Output of a DFT surrogate for known or invented materials

## LiBiSn2O6 [#15]
ML-DFT-r2SCAN results
isotope-pure κph at T = 300 K, averaged over directions (BTE, r2SCAN): 2.41 W/(m·K)